Estimates for ideal, clean interfaces

Formula, Theory, Remark, Work of separation [J m-2]
P63/mmc NiSb(10-10) on Fm-3m LaS(100), surrogate r2SCAN+rVV10, -, 1.29
ZnSiO3(100) on BeO(0001)A, surrogate r2SCAN+rVV10, -, 1.74
Re(0001)/Ta-terminated 211 MAX-type Ta2AlC(0001) stack, surrogate r2SCAN+rVV10, "this method has passed no lab check, and failed one on pairs that react", 5.6
Cu(111)/zabuyelite-type Li2CO3(001) stack, surrogate r2SCAN+rVV10, this method failed a lab check: a work of adhesion's change between two substrates, 0.41
I4/mmm WSi2(001) on P-3m1 PtSe2(0001), surrogate r2SCAN+rVV10, -, 0.99
Sc(0001)/TaN-terminated ε-Fe2N-type Ta2N(−12−11) stack, surrogate r2SCAN+rVV10, "this method has passed no lab check, and failed one on pairs that react", 3.72
CaMg2As2(0001) on NaCl(110), surrogate r2SCAN+rVV10, -, 0.45
P4/mmm MnPt(001) on P63/mmc Nb4AlC3(0001), surrogate r2SCAN+rVV10, -, 4.41
LaMg3(110) on CoSb3(110), surrogate r2SCAN+rVV10, this method failed a lab check: work of separation, 2.11
YAg(110) on LiPb(11-20), surrogate r2SCAN+rVV10, -, 1.71
I4/mcm Mo2B(001) on I4/mmm Pt2Si(100), surrogate r2SCAN+rVV10, -, 4.31
Immm LiC(011) on P-1 Te3SeO8(001), surrogate r2SCAN+rVV10, -, 0.43
Ag3Sn(001) on CoSi(100), surrogate r2SCAN+rVV10, -, 2.02
Fm-3m Li3Sb(100) on Fm-3m BaSe(100), surrogate r2SCAN+rVV10, -, 0.83
In(101)/scheelite-type PbWO4(101) stack, surrogate r2SCAN+rVV10, this method failed a lab check: a work of adhesion's change between two substrates, 0.45
P4/mbm V3B2(110) on P42/nmc ZrO2(100), surrogate r2SCAN+rVV10, this method failed a lab check: work of separation, 2.46